Estimates, from a fitted model

Columns: ML-estimated band gap energy [electron-volts]; ML-estimated thermal conductivity [W m⁻¹ K⁻¹]; ML-estimated highest phonon frequency ω_max [cm^-1]
Sn₀.₀₉In₀.₉₁Tl₀.₈Se₂ = 1.73 0.468 228
hexagonal Cd₃TeS₂ [P6₃mc] = 1.74 2.98 290
TmSrO3 = 4.71 3.10 652
CuGa₀.₅In₀.₅S₂ = 1.90 4.12 362
triclinic Li₂Cd₃(SO₃)₄ [P1̄] = 4.94 1.51 1058
Nd12As4HgCl2O24 = 3.37 1.30 775
Cd₀.₄Ba₁.₆SO₃F₂ = 5.41 1.24 963
Ba2Ta4(TeN6)3 = 1.93 3.10 1320
HgGdInS₃ = 2.31 0.83 314
CuPtS = 0.97 2.73 376
Rb₀.₀₅Na₁.₉₅B₄O₇ = 4.63 2.82 1538
LiYSiSe₄ = 2.64 1.30 468
In₀.₇Ga₀.₃P = 1.71 15.7 352
ErNi₀.₉₁₂Pd₀.₀₄₈Sb = 0.12 3.15 192
erbium orthoniobate = 4.95 2.92 816
SiNi₆Se₁₀ = 0.32 2.63 375
AgBa₀.₈Ca₀.₂F₃ = 4.38 0.76 447
KMgW3O9 = 1.62 3.80 883
Ge3.94Sn0.06Te3Se = 0.64 1.02 171
Eu₀.₁Cu₃.₉O₃ = 1.41 2.92 670
Mn₂Te₂O₉ = 2.08 5.2 821
Nd₂Co₃WO₁₀ = 1.60 2.33 774
Ca₂SbN₃ = 2.28 6.6 749
Pr₈Sb₂O₁₅ = 3.35 1.38 632
GaGe0.05Si0.95S3 = 2.95 2.35 600
TbTmO₃ = 5.46 2.48 621
GdAl₃B₄S₁₂ = 3.34 1.85 897
ZnSiAsSb = 1.33 6.8 391
CrFe(CaO₃)₂ = 0.81 3.18 737
BaTbCuSe₃ = 1.94 1.14 193
CuGa0.63In0.37S1.88Se0.12 = 1.91 2.82 368
CaHo2S4 = 2.87 2.12 330